orthorhombic Zn5Te4S [Imm2], N replacing S (N(S)) by ML-DFT-HSE06 (remark: further charges may be stable) => (0/−1) CTL above the VBM 0.03 eV
monoclinic ZrTiO4 [Pc], interstitial Ti (Ti(i)) by ML-r2SCAN+rVV10 with HSE06 band edges (remark: further charges may be stable) => (0/−1) CTL above the VBM 4.15 eV
cubic CdZn3S4 [P-43m], S on the Cd site (S(Cd)) by ML-DD-RSH-CAM (remark: further charges may be stable) => (0/−1) CTL above the VBM 2.42 eV
tetragonal AgMgPO4 [P4/mmm], vacant P site (Vac(P)) by ML-r2SCAN with HSE06 band edges (remark: further charges may be stable) => (0/−1) CTL above the VBM 1.56 eV
tetragonal CaCu2GeSe4 [I-42m], As replacing Ge (As(Ge)) by ML-DFT-HSE06 (remark: further charges may be stable) => (0/−1) CTL above the VBM 1.17 eV
tetragonal CuCl [I4_1/amd], Se replacing Cl (Se(Cl)) by ML-DD-RSH-CAM (remark: further charges may be stable) => (0/−1) CTL above the VBM 2.28 eV
cubic K2NaErCl6 [Fm-3m], interstitial Er (Er(i)) by ML-DFT-HSE06 (remark: further charges may be stable; 4f levels left out) => (0/−1) CTL above the VBM 6.18 eV
monoclinic BaZn2(PO4)2 [P2_1/c], Ni replacing Zn (Ni(Zn)) by ML-DFT-HSE06 (remark: further charges may be stable) => (0/−1) CTL above the VBM 4.87 eV
hexagonal GaS [P6_3/mmc], P replacing S (P(S)) by ML-DFT-HSE06 (remark: further charges may be stable) => (0/−1) CTL above the VBM 0.51 eV
GaSb [F-43m], Be on Ga's site by ML-DFT-HSE06 (remark: further charges may be stable) => (0/−1) CTL above the VBM 0.01 eV
orthorhombic BaZn2Si2O7 [Cmcm], Cr replacing Zn (Cr(Zn)) by ML-DFT-HSE06 (remark: further charges may be stable) => (0/−1) CTL above the VBM 5.06 eV
rhombohedral CdInPS [R3m], Mg replacing In (Mg(In)) by ML-r2SCAN+rVV10 with HSE06 band edges (remark: further charges may be stable) => (0/−1) CTL above the VBM 0.06 eV